Approximate values from a learned model for known or invented materials (not calculations).

Calculations on the (116) surface of tetragonal TaCu2Co4Ge in I4/mmm with ML-r²SCAN yield a surface energy of 2.2 J/m². Calculations on the (021) surface of orthorhombic ZrBi5 in Cmcm with ML-r²SCAN+rVV10 yield a surface energy of 0.4 J/m².